Surrogate-model predictions

[estimated HSE06] zinc-blende CdTe, one Ge atom in place of a host Cd atom directly beside the Ag_Cd substitutional defect (remark: shallow levels aren't counted): +1/-1 charge-state transition energy above the VBM = 1.13 eV
[ML-predicted HSE06] cubic CaF2, Ca vacancy and O substituting for F side by side (remark: shallow levels aren't counted): -1/-2 charge-state transition energy above the VBM = 3.81 eV
[surrogate HSE06] hafnon, HfSiO4, N atom occupying an O site next to a Ni interstitial (remark: shallow levels aren't counted): thermodynamic +2/+1 level above the valence band = 1.95 eV
[surrogate HSE06] crystalline InGaZnO4, with Ga and Zn ordered in rows, Na_In substitutional defect directly beside substitutional Sn on the In site (remark: shallow levels aren't counted): ε(0/-1) − E_V = 0.62 eV
[ML-predicted HSE06] A-La2O3, one Si atom in place of a host La atom adjacent to the Ca-on-La substitution (remark: shallow levels aren't counted): transition level for 0/-2 relative to the VBM = 4.76 eV
[ML-predicted HSE06] diamond cubic Si in Fd-3m, extra, interstitial F atom beside a Cu atom at an interstitial site (remark: shallow levels aren't counted): +2/0 ionization level above the VBM = 0.27 eV
[estimated HSE06] diamond, Nb substituting for C next to interstitial Na (remark: shallow levels aren't counted): transition level above valence band (0/-1) = 5.28 eV
[surrogate HSE06] α-quartz SiO2, Nb_Si-Si_O complex (remark: shallow levels aren't counted): transition level above valence band (0/-1) = 4.52 eV
[ML-HSE06] wurtzite AlN, Nb on Al's site next to Sn on Al's site (remark: shallow levels aren't counted): +2/+1 level relative to the VBM = 3.2 eV
[ML-estimated HSE06] rutile SnO2 in P42/mnm, complex of antimony in place of one tin atom and strontium on the tin site (remark: shallow levels aren't counted): +2/+1 thermodynamic level (from VBM) = 0.03 eV
[ML-HSE06] rhombohedral LaAlO3, Sr_Al-Zr_La pair (remark: shallow levels aren't counted): location of ε(0/-1) above the valence band edge = 4.95 eV
[ML-predicted HSE06] Hf0.5Zr0.5O2 in hafnia's polar orthorhombic form, with Hf and Zr in alternate (001) planes, As at an O site paired with Ga at a Hf site (remark: shallow levels aren't counted): 0/-2 charge-state transition energy above the VBM = 2.84 eV
[ML-HSE06] polar orthorhombic HfO2, 1NN complex of the Li_Hf substitutional defect with the In-on-Hf substitution (remark: shallow levels aren't counted): -2/-4 level relative to the VBM = 1.98 eV
[ML-HSE06] wurtzite GaN, Nb_Ga-H_i pair (remark: shallow levels aren't counted): transition level above valence band (+3/+1) = 1.54 eV
[ML-predicted HSE06] bixbyite In2O3, nearest-neighbour configuration of the Cl_i defect and Ca at a site normally held by In (remark: shallow levels aren't counted): energy of the +1/0 transition above the valence band top = 0.41 eV
[ML-HSE06] monoclinic zirconium dioxide, gallium-on-zirconium substitution paired with the vanadium interstitial (remark: shallow levels aren't counted): (+/0) thermodynamic transition level above the valence band edge = 3.45 eV
[estimated HSE06] 4H-SiC, Au on the C site paired with S in place of one C atom (remark: shallow levels aren't counted): energy of the +3/+2 transition above the valence band top = 0.14 eV
[ML-HSE06] theta-Al2O3 in C2/m, phosphorus on the oxygen site beside a potassium atom occupying an aluminum site (remark: shallow levels aren't counted): -2/-3 charge-state transition energy above the VBM = 4.61 eV
[ML-HSE06] zinc-blende SiGe, substitutional N on the Ge sublattice next to an extra, interstitial O atom, an ordered alloy (remark: shallow levels aren't counted): transition level for +1/0 relative to the VBM = 0.33 eV
[ML-HSE06] h-BN in P63/mmc, Na on B's site next to Sb on B's site (remark: shallow levels aren't counted): (0/-1) level measured from the valence band maximum = 3.6 eV
[surrogate HSE06] zinc-blende GaAs, single Sb atom replacing Ga directly beside substitutional Ti on the Ga site (remark: shallow levels aren't counted): thermodynamic charge transition level (+2/+1) from the valence band = 1.26 eV
[surrogate HSE06] beta-Ga2O3 in C2/m, interstitial Mn atom adjacent to a single Be interstitial (remark: shallow levels aren't counted): +4/+3 level, VBM-referenced = 2 eV
[estimated HSE06] bulk 2H-WS2, nearest-neighbor pair of rhenium substituting for tungsten and boron at a tungsten site (remark: shallow levels aren't counted): transition level above valence band (0/-1) = 0.13 eV
[ML-HSE06] periclase (MgO), complex of B in place of one Mg atom and a Cu interstitial (remark: shallow levels aren't counted): 0/-1 level, VBM-referenced = 6.25 eV
[ML-predicted HSE06] quartz-type GeO2, Ti-on-Ge substitution as a nearest neighbour of an empty Ge lattice site (remark: shallow levels aren't counted): -2/-4 thermodynamic level (from VBM) = 4.72 eV
[surrogate HSE06] wurtzite ZnO in P63mc, arsenic in place of one zinc atom next to copper at a zinc site (remark: shallow levels aren't counted): thermodynamic +2/+1 level above the valence band = 1.48 eV
[ML-estimated HSE06] zinc-blende GaP, one K atom in place of a host Ga atom and Se occupying one P site side by side (remark: shallow levels aren't counted): (0/-1) level measured from the valence band maximum = 0.5 eV
[ML-predicted HSE06] rutile TiO2, vacancy on the O site beside Sc at a Ti site (remark: shallow levels aren't counted): transition level above valence band (+1/0) = 3.08 eV